Approximate values from a learned model for real and hypothetical materials.

With ML-DFT (r2SCAN), we obtain for Co₃Ir₂H₂ (#12) a θ_D of 418 K.
Calculations on AlGa₇As₈O₂₄ (#111) with ML-r2SCAN+rVV10 yield a θ_D of 394 K.
With ML-DFT (r2SCAN), we obtain for V₂Mg₃Al (#166) a θ_D of 501 K.
Calculations on V₆Cr₃NiPd₂ (#59) with ML-DFT (r2SCAN) yield a θ_D of 430 K.
With ML-DFT (r2SCAN), we obtain for GeMnGa4S8 (P-4) a θ_D of 300 K.
With ML-DFT (r2SCAN), we obtain for Sc3In3Ir2Au (P-62m) a θ_D of 263 K.
With ML-DFT (r2SCAN), we obtain for Sc₂Pd₄MgSi (#38) a θ_D of 300 K.
With ML-DFT (r2SCAN), we obtain for La₂Pd₃PtSb₄ (#115) a θ_D of 199 K.
With ML-DFT (r2SCAN), we obtain for Pd5Au5Zn2 (C2/m) a θ_D of 224 K.
With ML-DFT (r2SCAN), we obtain for Th₅Cu₂SbTe₃S₄ (#87) a θ_D of 244 K.
Calculations on AuInNbS₃ (#11) with ML-DFT (r2SCAN) yield a θ_D of 204 K.
With ML-r2SCAN+rVV10, we obtain for Sn3TeSeO (P21/m) a θ_D of 162 K.
With ML-DFT (r2SCAN), we obtain for CoRuGaSi (#216) a θ_D of 429 K.
With ML-DFT (r2SCAN), we obtain for SrYCuS3 (Cmcm) a θ_D of 296 K.
Calculations on MgMnN₃ (#148) with ML-r2SCAN+U yield a θ_D of 742 K.
With ML-DFT (r2SCAN), we obtain for Sr₄Ca₄Mg₃Zn₄Fe (#44) a θ_D of 214 K.